Calculated results with some random noise added

La on Hf's site next to Zr on Hf's site in HfO2 (Pca21) was studied in approximate DFT-HSE06, where its E_bind (La_Hf⁻¹ + Zr_Hf⁰ → (La_Hf-Zr_Hf)⁻¹, positive means attraction) equals 0.08 eV.